At the ML-r²SCAN+rVV10 level, glassy Al24Si14.7O52.7N8.6 (remark: a learned potential made the glass) shows an energy of formation of -2.80 eV/atom.
At the ML-PBE0 level, CaHfBr6 (R-3) shows an estimated Eg of 4.98 eV.
At the ML-r²SCAN+rVV10 level, bilayer FeCl3 (remark: this method failed a lab check) shows a reversible work of separation per unit interface area of 0.192 J m⁻².
According to ML-DFT-r2SCAN, YRh5 on Si(111) has a specific interfacial energy of -3.35 J m⁻².
At the ML-DFT-r2SCAN level, tetragonal CaGdB5Pd3Ru4 (I-4) shows a B0 of 186 GPa.
At the ML-r²SCAN+rVV10 level, the orthorhombic LaYGa2O6(100) surface (Pmn21) shows a surface energy σ of 1.60 J m⁻².
At the ML-r²SCAN+rVV10 with HSE06 band edges level, CuAu(101) in contact with M′-fergusonite-type YTaO4(−111) shows an electron injection barrier of 2.03 eV.
According to ML-DFT-r2SCAN, cubic Y2Zr3Ga3N7 (Fm-3m) has a B0 of 185 GPa.
At the ML-r²SCAN+rVV10 level, P63/mmc Pr(0001) on P42/nmc ZrO2(100) (remark: this method failed a lab check) shows a work of separation (WoS) of 1.80 J m⁻².
According to ML-r²SCAN+rVV10, glassy B-Si-Ba-O (cation ratio B:Si:Ba = 51:37:12) (remark: a learned potential made the glass) has an energy of formation of -2.81 eV/atom.
At the ML-HSE06 with spin-orbit coupling level, tetragonal Hf2OsP3 (P-4m2) shows an estimated Eg of 0.00 eV.
At the ML-DFT-r2SCAN level, an amorphous SiO2/HfO2 gate stack with 50% Al–50% Ti oxide dipole layer (remark: a learned potential made the glass; this method failed a lab check; the HfO2 is largely crystalline) shows a Vt shift of 0.081 V.
According to ML-r²SCAN with HSE06 band edges, Li_Cd in tetragonal BaLa2CdO5 (I4/mcm) (remark: further charges may be stable) has a trap level Et − Ev (-/0) of 0.59 eV.
According to ML-DFT-r2SCAN, the triclinic Cr3InGaO12(010) surface (P-1) has a surface energy σ of 0.36 J m⁻².
According to ML-r²SCAN+rVV10, glassy Ge-Y-O (cation ratio Ge:Y = 69:31) (remark: a learned potential made the glass) has an energy of formation of -2.36 eV/atom.
At the ML-DFT-HSE06 level, tetragonal KAlH4 (I41/a) shows a high-frequency relative permittivity of 2.69.
At the ML-DFT-r2SCAN level, MgRh2Ca4 (R-3m) shows a ΔEf of -0.29 eV/atom.
At the ML-HSE06 + spin-orbit coupling level, the Mg0.5625Hg0.4375S/Ge heterojunction, strained to Si (001) (remark: this method failed a lab check) shows an electron barrier from the first layer into the second layer of 0.50 eV.
At the ML-DFT-r2SCAN level, neutral V_Mg in hexagonal Ba2Mg2As2O (P63/mmc) (Mg-rich) shows an E_form of 4.00 eV.
At the ML-DFT-r2SCAN level, GeB4Se4 (I-4) shows an effective mass of electrons of 0.38 m0.
At the ML-r²SCAN+rVV10 with HSE06 band edges level, As2O5(101) grown on Si(111) shows a hole barrier from the film into the substrate of -2.80 eV.
According to ML-DFT-r2SCAN, the monoclinic Sc6Au2S(10-4) surface (P21/c) has a work function Φ of 3.41 eV.
At the ML model of a dielectric-dependent hybrid + spin-orbit coupling level, the BaSnO3/CaHfO3 heterojunction, strained to LaYO3 (001) (remark: this method failed a lab check) shows a hole barrier from the first layer into the second layer of -0.05 eV.
At the ML model of the study of a defect (r²SCAN, against HSE06's band edges) level, N_S in tetragonal Ag6SiO4(SO4) (I41/amd) (remark: further charges may be stable) shows an E_f(defect) at EF = (EV + EC)/2 for the most favorable chemical potentials of 4.40 eV.
According to ML-r²SCAN+rVV10, Ag(001) in contact with caesium chloride-type RuSi(110) (remark: this method failed a lab check) has an interfacial cleavage energy of 2.31 J m⁻².
According to ML-r²SCAN+rVV10, the (110) surface of ZnSe (F-43m) (from the bulk band edges) has an ionization energy of 5.95 eV.
At the ML-DFT-r2SCAN level, HfNi2 (Fd-3m) (remark: without LO-TO splitting) shows a highest optical phonon frequency at Γ of 340 cm⁻¹.
According to ML-DFT-r2SCAN, La3Pb on amorphous Al2O3 (remark: a learned potential made the glass; this method failed a lab check) has an effective gate work function φm,eff of 3.36 eV.
According to ML-r²SCAN+rVV10 with HSE06 band edges, monolayer WSSe (S side down) on Ti2CCl2 (remark: this method failed a lab check) has an electron injection barrier of 0.72 eV.
At the ML-r²SCAN+rVV10 with HSE06 band edges level, SrRuO3(101)/Ca4As2O(001) (remark: this method failed a lab check) shows an electron injection barrier of 1.62 eV.
According to ML-r²SCAN+U, Co3Cr(PO4)4 (Pm) has an effective mass of electrons of 12.8 m0.
At the ML-r²SCAN+rVV10 level, a TiS2 contact to ML MoTe2 shows a Wad (unrelaxed) of 0.32 J m⁻².